Surrogate-model predictions

* α-quartz SiO2, Sn at a site normally held by Si as a nearest neighbour of a vacancy left by a missing O atom: ML-predicted HSE06 Fermi-level-dependent binding energy at the valence band's top 1.24 eV
* hexagonal La2O3 in P-3m1, nearest-neighbor pair of substitutional fluorine on the oxygen sublattice and a beryllium atom occupying a lanthanum site: surrogate HSE06 binding energy (attraction positive) for Be_La(-2) + F_O(-1) → Be_La–F_O(-3) 0.57 eV
* rutile SnO2, Zn on Sn's site next to interstitial Cu: surrogate HSE06 defect-pair binding energy for Zn_Sn(-1) + Cu_i(+2) → Zn_Sn–Cu_i(+1) 2.7 eV
* β-Ga2O3 in C2/m, first-neighbour pair formed by an interstitial N atom and substitutional S on the O site: ML-estimated HSE06 binding energy (positive if they attract) (S_O(0) + N_i(-1) → S_O–N_i(-1)) 0.03 eV
* α-BeO, single Na interstitial adjacent to Mo on the Be sublattice: surrogate HSE06 binding energy (positive if they attract) (Mo_Be(-1) + Na_i(+1) → Mo_Be–Na_i(0)) 1.51 eV
* rock-salt MgO, Sc_Mg-Cr_i complex: ML-predicted HSE06 reaction energy gain for Sc_Mg(+1) + Cr_i(+3) → Sc_Mg–Cr_i(+4) -1.47 eV
* zinc-blende GaAs, oxygen in place of one arsenic atom paired with yttrium at a gallium site: surrogate HSE06 energy released by the reaction O_As(+1) + Y_Ga(0) → O_As–Y_Ga(+1) 0.97 eV
* diamond-cubic Ge, Ta at a site normally held by Ge in the first coordination shell of W at a site normally held by Ge: ML-predicted HSE06 charge-neutral pair binding energy 0.53 eV
* monoclinic HfO2 in P21/c, Nb on Hf's site next to interstitial K: ML-HSE06 binding energy with the Fermi level at mid-gap -0.06 eV
* wurtzite GaN, Hf in place of one Ga atom beside F substituting for N: estimated HSE06 binding energy (positive if they attract) (between neutral defects) 0.52 eV
* diamond cubic Si in Fd-3m, Sb on Si's site next to interstitial Li: surrogate HSE06 binding energy (positive if they attract) (Sb_Si(+1) + Li_i(+1) → Sb_Si–Li_i(+2)) -0.4 eV
* monoclinic ZrO2, nearest-neighbor pair of Mo in place of one Zr atom and In replacing a Zr atom: ML-HSE06 complex binding energy for total charge -2 -0.12 eV
* β-Si3N4, nearest-neighbor pair of zirconium at a silicon site and sulfur in place of one nitrogen atom: estimated HSE06 charge-conserving binding energy for S_N(-1) + Zr_Si(-2) → S_N–Zr_Si(-3) 0.37 eV
* SiGe, ordered as zinc blende (the real alloy is random), extra H atom between lattice sites and substitutional F on the Si site on neighbouring sites: ML-estimated HSE06 binding energy (positive if they attract) (Fermi level at the conduction band's bottom) 1.24 eV
* α-Al2O3 in R-3c, one Mn atom in place of a host Al atom directly beside Mn substituting for Al: ML-HSE06 binding energy (positive if they attract) (Fermi level at mid-gap) 0.07 eV
* C in Fd-3m, complex of S replacing a C atom and a Li_i interstitial: estimated HSE06 binding energy (positive if they attract) (S_C(+1) + Li_i(+1) → S_C–Li_i(+2)) -0.36 eV
* cubic Y2O3, Cd_Y-Zr_Y pair: ML-predicted HSE06 complex binding energy for total charge -2 0.45 eV
* sinoite (Si2N2O), In_Si substitutional defect and Si substituting for N on neighbouring sites: surrogate HSE06 complex binding energy, In_Si(-1) + Si_N(0) → In_Si–Si_N(-1) 0.26 eV
* zinc-blende GaSb, In on the Ga sublattice next to the Ga interstitial: surrogate HSE06 pair binding energy for a Fermi level at the conduction band's bottom 0.15 eV
* 4H-SiC, pair made of a Pt atom occupying a C lattice site and a vanadium atom occupying a C lattice site: surrogate HSE06 hybrid DFT pair binding energy for Pt_C^{•} + vanadium_C^{•} → (Pt_C-vanadium_C)^{••} (positive = bound) 0.39 eV
* zinc-blende ZnSe, nearest-neighbor pair of P on the Zn site and a Na_Zn substitution: estimated HSE06 binding energy (attraction positive) for Na_Zn(-1) + P_Zn(-1) → Na_Zn–P_Zn(-2) -0.06 eV
* zircon, ZrSiO4, Ga_Si substitutional defect and a vacancy on the Zr sublattice on neighbouring sites: surrogate HSE06 binding energy of the -4 complex -0.39 eV
* rutile TiO2, Mg_Ti-Cl_i pair: ML-predicted HSE06 binding energy associated with Mg_Ti(-2) + Cl_i(0) → Mg_Ti–Cl_i(-2) 0.33 eV
* wurtzite ZnO in P63mc, empty Zn lattice site and a single Lu atom replacing Zn side by side: surrogate HSE06 binding energy for Lu_Zn(+1) + v_Zn(-2) → Lu_Zn–v_Zn(-1) 1.25 eV
* wurtzite AlN, P on N's site next to a vacancy of N: ML-HSE06 neutral complex dissociation energy 0.66 eV
* cubic BN, interstitial H atom next to Zr on the B sublattice: ML-estimated HSE06 Fermi-level-dependent binding energy at mid-gap 0.41 eV
* cubic BAs, nearest-neighbor pair of a hydrogen atom at an interstitial site and substitutional indium on the boron sublattice: ML-HSE06 binding energy (positive if they attract) (Fermi level at the conduction band's bottom) 0.18 eV
* zinc-blende ZnTe, one H atom in an interstitial position next to one Si atom in place of a host Zn atom: surrogate HSE06 binding energy (positive if they attract) (Si_Zn(0) + H_i(-1) → Si_Zn–H_i(-1)) 0.71 eV
* argutite (GeO2), Sb-on-Ge substitution immediately neighbouring substitutional Cl on the O site: ML-estimated HSE06 binding energy (positive if they attract) (between neutral defects) -0.54 eV
* InGaZnO4 in P2/m, complex of Al substituting for Ga and Hf on the In site, an ordered alloy: surrogate HSE06 charge-conserving binding energy for Al_Ga(0) + Hf_In(+1) → Al_Ga–Hf_In(+1) 0.06 eV
* 2H-WS2, Sn on W's site next to interstitial Ni: estimated HSE06 binding energy (Fermi level at mid-gap) 1.1 eV
* bixbyite In2O3, Na atom at an interstitial site beside a K_In substitution: ML-HSE06 binding energy (positive if they attract) (K_In(-1) + Na_i(+1) → K_In–Na_i(0)) 0.7 eV